Values estimated by a neural network for materials that may not exist

Within ML-r2SCAN+rVV10 with HSE06 band edges, a samarium atom occupying a tin lattice site in CdSnP$_{2}$ (cadmium tin diphosphide) in I$\bar{4}$2d (in the growth that favours it most) (remark: further charges may be stable) is found to have a midgap formation energy of 2.28 eV.